Estimated by a model fitted to DFT

| Formula | Method | Remark | Work of separation [J/m²] |
|---|---|---|---|
| tetragonal Ba2ZnN2(001)/orthorhombic Ca2Si(100) stack | ML-predicted r²SCAN+rVV10 | - | 1.23 |
| interface between Sb(0001) and ZrSiO4(101) (zircon type) | ML-predicted r²SCAN+rVV10 | this method failed a lab check: a work of adhesion's change between two substrates | 0.42 |
| interface between CuPd(110) and Li3PO4(110) (lithiophosphate type) | ML-predicted r²SCAN+rVV10 | this method failed a lab check: a work of adhesion's change between two substrates | 0.61 |
| cubic ZnSe(110)/tetragonal Dy2O2Te(103) stack | ML-predicted r²SCAN+rVV10 | - | 0.59 |